A fitted model's guesses for materials that may not exist:

ML-r²SCAN+rVV10 shifted to the HSE06 gap run on rhombohedral LaYSe2F2 in R-3m finished: Abbe value = 12
ML-r²SCAN+rVV10 shifted to the HSE06 gap run on triclinic C13H17NS2Se in P-1 finished: Abbe value = 16
ML-r²SCAN shifted to the HSE06 gap run on trigonal cesium silver titanium fluoride (CsAgTiF6) in P312 finished: Abbe value = 42
ML-r²SCAN shifted to the HSE06 gap run on tetragonal barium orthostannate in I4/mmm finished: Abbe value = 37
ML-r²SCAN shifted to the HSE06 gap run on monoclinic barium indium fluoride (BaInF5) in P21/c finished: Abbe value = 82
ML-r²SCAN+U shifted to the HSE06 gap run on monoclinic ZnMgMnO4F in P21 finished: Abbe value = 12
ML-r²SCAN+rVV10 shifted to the HSE06 gap run on monoclinic potassium zinc gallium bromide (KZnGaBr4) in P21/m finished: Abbe value = 21
ML-r²SCAN+rVV10 shifted to the HSE06 gap run on monoclinic C9H21In in Pc finished: Abbe value = 42
ML-r²SCAN+U shifted to the HSE06 gap run on monoclinic SrLa2Zn5NiO10 in C2/m finished: Abbe value = 29
ML-r²SCAN+U shifted to the HSE06 gap run on trigonal CsAs(SO4)2 in P-3 finished: Abbe value = 39
ML-r²SCAN+rVV10 shifted to the HSE06 gap run on monoclinic Zn2C2Te6 in C2/m finished: Abbe value = 7
ML-r²SCAN+U shifted to the HSE06 gap run on orthorhombic Ni2(SO3)Cl2 in Pnma finished: Abbe value = 31
ML-r²SCAN+rVV10 shifted to the HSE06 gap run on orthorhombic Pb12H8Cl2MnN4 in Fdd2 finished: Abbe value = 8
ML-r²SCAN+rVV10 shifted to the HSE06 gap run on C18H18N4LiO6 in P-1 finished: Abbe value = 15
ML-r²SCAN shifted to the HSE06 gap run on tetragonal neodymium magnesium aluminum sulfide (Nd3MgAlS7) in P4/mmm finished: Abbe value = 14
ML-r²SCAN shifted to the HSE06 gap run on rhombohedral K5FCl4 in R-3m finished: Abbe value = 58